All values below are estimates from a machine-learned model of what the named method would give, not calculations or measurements. Some random noise has been added.

Modelling the interface between TiN(001) and CrB-structured NbB(010) containing fluorine at a coverage of 0.44 ML (remark: this method has passed no lab check, and failed one on pairs that react) with ML-estimated r²SCAN+rVV10, one finds that the relaxed separation work is 1.4 J m-2.
In this work, the binding energy (positive if they attract) (between neutral defects) for Sb on S's site next to interstitial Pd in 2H-WS2 (P63/mmc) at the ML-estimated DFT-HSE06 level is 1.0 eV.
For the relaxed work of separation (impurity left on the energetically preferred surface) for the Ag(001)/paratellurite-structured TeO2(101) interface with silicon at a coverage of 0.30 ML (remark: this method failed a lab check: a work of adhesion's change between two substrates), the ML-estimated r²SCAN+rVV10 value is about 0.5 J m-2.
Here the E_bind for neutral defects (positive = bound) for B on Si's site next to interstitial vanadium in diamond cubic Si (Fd-3m) is given by ML-estimated DFT-HSE06 as 1.8 eV.
The value we adopt for the ML-estimated DFT-HSE06 complex binding energy for neutral pair from neutral constituents (energy released on pairing) of a complex of the Na interstitial and the Fe interstitial in tetragonal germanium(IV) oxide is 0.78 eV.
The segregation energy (energy change on moving the dopant from inside the semiconductor to its most stable interface site) that ML-estimated DFT-r2SCAN assigns to an extra hafnium atom between lattice sites sitting between the Yb film and the Si(111) surface (remark: an idealized interface) is -2.1 eV.
When the complex formed by the C interstitial and Au substituting for Hf in ferroelectric orthorhombic HfO₂ is treated with ML-estimated DFT-HSE06, the binding energy (positive if they attract) (between neutral defects) is 3.6 eV.
For reference, the ML-estimated DFT-r2SCAN relaxed work of separation (impurity left on the energetically preferred surface) for an overlayer of W(110) on ZrO2(110) (polar orthorhombic hafnia type) with hydrogen at 1/3 monolayer coverage at the buried interface (remark: not checked against measurements) is 1.2 J m-2.
Next is a complex of tantalum at an interstitial site and iron at the gallium position in zinc-blende GaAs (F-43m), where ML-estimated DFT-HSE06 puts the binding energy E_b (neutral pair from neutral constituents, energy cost of separating the pair) at about 2.32 eV.
